Surrogate-model predictions

surrogate r2SCAN gives Cr on interstitial sites with charge 0 in fluorite CaF2 a rate-limiting migration barrier of 1.15 eV. ML-estimated HSE06 gives the nearest-neighbour configuration of a single Fe atom replacing Hf and Ti on the Hf sublattice in monoclinic HfO2 (P21/c) a charge-conserving binding energy for Fe_Hf(-2) + Ti_Hf(0) → Fe_Hf–Ti_Hf(-2) of 0.21 eV.